| Formula | Symmetry | Theory | Electron effective mass along c [m_0] |
|---|---|---|---|
| H8 K3 Mn1 | I4̄2m | ML-DFT-r2SCAN | 1.9 |
| FrTl4Br5 | Immm | ML-r2SCAN+rVV10 | 1.0 |
| 4H-BaMnO₂ | - | ML-DFT-r2SCAN | 0.7 |
| Ba10 O37 Sb6 Sc4 U2 | P1̄ | ML-DFT-r2SCAN | 29 |
| B2 Ni1 O6 Pd1 | R3̄ | ML-r2SCAN+U | 6 |
| As1 P1 Si1 Zn1 | I2₁2₁2₁ | ML-DFT-r2SCAN | 0.5 |
| Cr2 Fe4 O12 Pb1 Ta1 | P1̄ | ML-r2SCAN+U | 6 |
| Mg15I5Cl18F12 | Ama2 | ML-DFT-r2SCAN | 7 |
| SrZrN2 | Pnma | ML-DFT-r2SCAN | 0.9 |
| Mn5 O8 W1 | C2/m | ML-r2SCAN+U | 1.7 |
| Ca1 Ga4 O8 Sr1 | P6₃/mmc | ML-DFT-r2SCAN | 0.4 |
| Ge2 O1 Se1 | Pmc2₁ | ML-r2SCAN+rVV10 | 0.6 |
| Cd7 S7 Se1 Zn1 | Fddd | ML-r2SCAN+rVV10 | 0.15 |
| Mg2ZnGeO6 | R3 | ML-DFT-r2SCAN | 1.4 |
| Ag1 Ga1 Hg2 S4 | I4̄2m | ML-DFT-r2SCAN | 0.10 |
| Cs3RbY4Te2Se6 | P21/c | ML-r2SCAN+rVV10 | 0.8 |
| Ba1 Ca1 F2 K2 S2 | P4mm | ML-DFT-r2SCAN | 0.8 |
| CaSi2S5 | C2/m | ML-DFT-r2SCAN | 1.4 |
| Cs2 F2 Fr3 O4 Rh1 | P1 | ML-r2SCAN+rVV10 | 18 |
| Br8 Cs1 Na1 Rb1 Sn2 Tl1 | P2₁/c | ML-r2SCAN+rVV10 | 0.7 |
| As3 Ga4 Ge1 K1 | Cmc2₁ | ML-r2SCAN+rVV10 | 0.15 |
| SrMo2(PO4)2 | P21/c | ML-r2SCAN+U | 5 |
| MnFeSiSe4 | Pnma | ML-r2SCAN+U | 2.5 |
| Cr1 Ge2 La6 S14 | P3 | ML-DFT-r2SCAN | 1.9 |
| C₁₀H₁₂Br₂O₄ | R3̄ | ML-r2SCAN+rVV10 | 5 |
| Fr2MoOCl5 | I4mm | ML-r2SCAN+U+rVV10 | 9 |
| Cs2 Na1 P1 | P6₃/mmc | ML-r2SCAN+rVV10 | 0.23 |
| Fr2CaMgSb2 | P-4m2 | ML-r2SCAN+rVV10 | 0.27 |
| Al1 Ga1 Sb2 | I4̄2d | ML-r2SCAN+rVV10 | 0.3 |
| F6 In1 Li1 Si1 | P312 | ML-DFT-r2SCAN | 0.9 |
| Be1 F4 Ni1 | I4/mcm | ML-r2SCAN+U | 10 |
| RaCs2SnS4 | I222 | ML-r2SCAN+rVV10 | 0.4 |